According to ML-r2SCAN+rVV10, BL Na<sub>2</sub>Si(OH)<sub>6</sub> (remark: this method failed a lab check) has a separation energy per unit area of 0.462 J/m².

According to ML-r2SCAN+rVV10, BL GeAs<sub>2</sub> (remark: this method failed a lab check) has a separation energy per unit area of 0.319 J/m².

According to ML-r2SCAN+rVV10, BL Ta<sub>2</sub>PtS<sub>6</sub> (remark: this method failed a lab check) has a separation energy per unit area of 0.342 J/m².

According to ML-r2SCAN+rVV10, BL CuF(OH) (remark: this method failed a lab check) has a separation energy per unit area of 0.862 J/m².

According to ML-r2SCAN+rVV10, BL PdCl<sub>2</sub>O<sub>8</sub> (remark: this method failed a lab check) has a separation energy per unit area of 0.210 J/m².

According to ML-r2SCAN+rVV10, bilayer SnTe2 (remark: this method failed a lab check) has a separation energy per unit area of 0.323 J/m².

According to ML-r2SCAN+rVV10, BL CoIn<sub>2</sub>S<sub>4</sub> (remark: this method failed a lab check) has a separation energy per unit area of 0.381 J/m².

According to ML-r2SCAN+rVV10, BL AlSeO<sub>3</sub> (remark: this method failed a lab check) has a separation energy per unit area of 0.350 J/m².

At the ML-r2SCAN+rVV10 level, BL Ni<sub>2</sub>SbSe<sub>2</sub> (remark: this method failed a lab check) shows a separation energy per unit area of 0.492 J/m².

According to ML-r2SCAN+rVV10, BL CdI<sub>2</sub>O<sub>6</sub> (remark: this method failed a lab check) has a separation energy per unit area of 0.789 J/m².

According to ML-r2SCAN+rVV10, BL Cr<sub>3</sub>Te<sub>4</sub> (remark: this method failed a lab check) has a separation energy per unit area of 0.390 J/m².

At the ML-r2SCAN+rVV10 level, bilayer As<sub>2</sub>S<sub>3</sub> (space group 2) (remark: this method failed a lab check) shows a separation energy per unit area of 0.261 J/m².